Machine-learning estimates, not calculations

crystal; symmetry; system; theory; remark; result
low quartz (SiO2); -; K–Na defect pair (K_i–Na_i); ML-HSE06 hybrid DFT; -; pair binding energy (positive = bound) for K_i^{-} + Na_i^{+} -> (K_i-Na_i)^{0} 1.94 eV
zircon-type ZrSiO4; I41/amd, no. 141; Hf_i migration, 2+ charge state; ML-predicted HSE06 hybrid DFT; -; migration barrier 0.57 eV
monoclinic ZrO2; P21/c, no. 14; Si–O defect pair (Si_O–O_i); ML-predicted HSE06 hybrid DFT; shallow levels aren't counted; charge-state transition level (0/2−) referenced to the VBM 3.67 eV
monoclinic Ga2O3; -; Li–W defect pair (Li_Ga–W_Ga); surrogate HSE06 hybrid DFT; shallow levels aren't counted; charge-state transition level (+/0) referenced to the VBM 2.67 eV